compound; space group; functional; estimated energy gap [eV]
monoclinic SnHgAg₂Te₄; Pc, #7; ML-HSE06 hybrid DFT; 0.64
Mg15Be2Hg3O20; Fdd2; ML-GW (G0W0 from r2SCAN); 3.22
monoclinic MoMg₁₅Si₁₆O₄₈; Cm, #8; ML-HSE06 hybrid DFT; 2.74
orthorhombic germanium selenide; Pmn2₁, #31; ML-G0W0 with spin-orbit coupling; 1.14
monoclinic NaYbB₄H₁₆; C2/c, #15; ML-HSE06 hybrid DFT; 4.46
trigonal Ca₂SrSb₂; P3̄m1, #164; ML-DD-RSH-CAM with spin-orbit coupling; 1.87
orthorhombic Co₂BaGeO₆; Ama2, #40; ML-HSE06 hybrid DFT; 3.97
rhombohedral ordered Mg₀.₇₅Hg₀.₂₅Br₂; R3̄m, #166; ML-HSE06 hybrid DFT; 2.98